# Estimates from a network trained on simulations for possibly hypothetical materials (not first-principles results)

When the point defect Ni_Ba in Ba₇Mg₃In₄O₁₆ [P2₁, no. 4] is calculated with ML-HSE06 (remark: further charges may be stable), the transition level above valence band (0/-1) is 2.62 eV.
We ran ML-r2SCAN with HSE06 band edges on the point defect Ni_Zn in ZnHfN₂ [Pca2₁, no. 29] (remark: further charges may be stable) and found that its transition level above valence band (0/-1) is 2.38 eV.
We ran ML-HSE06 on the point defect Pd_Zr in ZrTiO₄ [P1̄, no. 2] (remark: further charges may be stable) and found that its transition level above valence band (0/-1) is 1.95 eV.
We ran ML-HSE06 on the point defect v_Ti in Bi₄Ti₃O₁₂ [I4̄3d, no. 220] (remark: further charges may be stable) and found that its transition level above valence band (0/-1) is 1.53 eV.
We ran ML-HSE06 on the point defect v_H in C₆H₄ClIO₂S [P2₁/c, no. 14] (remark: further charges may be stable) and found that its transition level above valence band (0/-1) is 2.45 eV.
We ran ML-r2SCAN with HSE06 band edges on the point defect Co_Ta in LaTaO₄ [P2₁/c, no. 14] (remark: further charges may be stable) and found that its transition level above valence band (0/-1) is 1.29 eV.
When the point defect v_As in tetragonal As₂O₅ is calculated with ML-r2SCAN with HSE06 band edges (remark: further charges may be stable), the transition level above valence band (0/-1) is 2.33 eV.
When the point defect Be_Ga in GaTeCl [Pnnm, no. 58] is calculated with ML-HSE06 (remark: further charges may be stable), the transition level above valence band (0/-1) is 0.68 eV.
When Ge on As's site in NaSc2AsS2 [R3m] is calculated with ML-HSE06 (remark: further charges may be stable), the transition level above valence band (0/-1) is 0.33 eV.
We ran ML-DD-RSH-CAM on the point defect v_Y in YThAu₂AlSn [P4̄m2, no. 115] (remark: further charges may be stable) and found that its transition level above valence band (0/-1) is 0.16 eV.
When the point defect Al_Ge in Ga₄GeSb₂Se [I4̄2m, no. 121] is calculated with ML-HSE06 (remark: further charges may be stable), the transition level above valence band (0/-1) is 0.01 eV.
When the point defect Li_Zn in Ba₃ZnPtO₆ [R3̄c, no. 167] is calculated with ML-HSE06 (remark: further charges may be stable), the transition level above valence band (0/-1) is 0.61 eV.
We ran ML-HSE06 on the point defect Se_Ca in CaYCuSe₃ [P2₁/m, no. 11] (remark: further charges may be stable) and found that its transition level above valence band (0/-1) is 0.85 eV.
We ran ML-HSE06 on the point defect N_O in cuprite Cu₂O (remark: further charges may be stable) and found that its transition level above valence band (0/-1) is 0.53 eV.
When the point defect v_S in MgHg₄S₅ [P3m1, no. 156] is calculated with ML-HSE06 (remark: further charges may be stable), the transition level above valence band (0/-1) is 1.02 eV.
We ran ML-HSE06 on the point defect Cd_Rb in RbCdBr₃ [P6₃/mmc, no. 194] (remark: further charges may be stable) and found that its transition level above valence band (0/-1) is 2.67 eV.